Predictions of a model fitted to DFT for possibly hypothetical materials:

| Compound | Space group | Method | Direct absorption onset at α = 1 μm⁻¹ [eV] |
|---|---|---|---|
| Ba2 Se4 Ti1 | P2$_1$/m | ML-r²SCAN+rVV10 shifted to the HSE06 gap | 2.84 |
| C$_{18}$H$_{30}$Br$_2$I$_6$O$_8$ | P-1 | ML-r²SCAN+rVV10 shifted to the HSE06 gap | 2.32 |
| Cd1 Cs2 O2 | I4/mmm | ML-r²SCAN+rVV10 shifted to the HSE06 gap | 3.62 |
| SrAg2SnSe2O2 | C2 | ML-r²SCAN+rVV10 shifted to the HSE06 gap | 1.93 |
| Ag2 Se2 Sr1 | I4/mmm | ML-r²SCAN shifted to the HSE06 gap | 1.35 |
| Ca2 Cu3 Hg1 Mg2 O8 | P4/mmm | ML-r²SCAN shifted to the HSE06 gap | 2.87 |
| Se15H8F2O | Pmn21 | ML-r²SCAN+rVV10 shifted to the HSE06 gap | 2.59 |
| NaYbBiHO4 | P21 | ML-r²SCAN shifted to the HSE06 gap | 3.51 |
| ordered In$_{0.5}$Ga$_{0.5}$F$_2$ | C2/c | ML-r²SCAN+rVV10 shifted to the HSE06 gap | 3.80 |
| Al1 Mo2 Na1 O8 | Fm-3m | ML-r²SCAN shifted to the HSE06 gap | 5.57 |
| Cs1 Hf2 N3 | R3m | ML-r²SCAN shifted to the HSE06 gap | 2.72 |
| Ca2 In1 Sc1 Te5 | Cmc2$_1$ | ML-r²SCAN+rVV10 shifted to the HSE06 gap | 1.72 |
| Ca1 O4 P1 Rb1 | P2$_1$ | ML-r²SCAN shifted to the HSE06 gap | 7.47 |
| F1 H14 N2 O2 Si17 Sm1 | P2$_1$ | ML-r²SCAN+rVV10 shifted to the HSE06 gap | 2.73 |
| C$_3$H$_{10}$Au$_2$N$_{14}$ | P-1 | ML-r²SCAN+rVV10 shifted to the HSE06 gap | 2.83 |
| Ba1 Ni1 O5 Sm2 | Immm | ML-r²SCAN+U shifted to the HSE06 gap | 4.47 |
| Cs5 I6 K1 | C2/m | ML-r²SCAN shifted to the HSE06 gap + spin-orbit coupling | 4.69 |
| C$_{12}$H$_{18}$CdN$_{10}$O$_{10}$As$_2$ | P-1 | ML-r²SCAN+rVV10 shifted to the HSE06 gap | 4.79 |
| At2 Ba2 Hg1 O2 | C2/m | ML-r²SCAN shifted to the HSE06 gap + spin-orbit coupling | 3.19 |
| Mg1 O6 S1 Sr2 | P4/mcc | ML-r²SCAN shifted to the HSE06 gap | 6.01 |
| Cl4 I2 Pu1 Rb2 | C2/m | ML-r²SCAN+rVV10 shifted to the HSE06 gap | 2.05 |
| Sr3Ca3N4 | Pbcn | ML-r²SCAN shifted to the HSE06 gap | 2.33 |
| Cs3TeSe2 | R-3c | ML-r²SCAN+rVV10 shifted to the HSE06 gap | 2.65 |
| Sr2SnAs2 | Cmc21 | ML-r²SCAN shifted to the HSE06 gap | 1.03 |
| Co1 S1 Sn1 | P2$_1$ | ML-r²SCAN shifted to the HSE06 gap | 0.81 |
| C1 Cl1 Gd1 N2 | P2$_1$/m | ML-r²SCAN shifted to the HSE06 gap | 4.89 |
| C$_{12}$H$_8$CuIN$_2$ | P-1 | ML-r²SCAN+rVV10 shifted to the HSE06 gap | 2.18 |
| Bi2 Ge2 O7 | Fd-3m | ML-r²SCAN shifted to the HSE06 gap | 4.36 |
| Zn3SbIBr2 | Pm | ML-r²SCAN+rVV10 shifted to the HSE06 gap | 2.22 |
| Cd1 Ga2 S2 Se2 | Cccm | ML-r²SCAN+rVV10 shifted to the HSE06 gap | 2.81 |
| C$_2$H$_3$NaN$_8$O$_2$ | P-1 | ML-r²SCAN+rVV10 shifted to the HSE06 gap | 3.96 |
| H18 Mn1 N4 O10 S10 | C2/m | ML-r²SCAN+U+rVV10 shifted to the HSE06 gap | 3.53 |